# Approximate values from a learned model for materials that may not exist

Formula & Space group & Method & Average volume per atom [Å^3/atom] \\
\hline
triclinic C5H12CuN2O4 & No. 2 & ML-r²SCAN+rVV10 & 8.3 \\